Predictions of a model fitted to DFT (not simulated directly)

Calculations on orthorhombic In₂VO₅ (#33) with ML-r2SCAN+U yield a formation energy of -2.10 eV/atom.
With ML-DFT-r2SCAN, we obtain for V2AlSb3 (P-4m2) a formation energy of -0.15 eV/atom.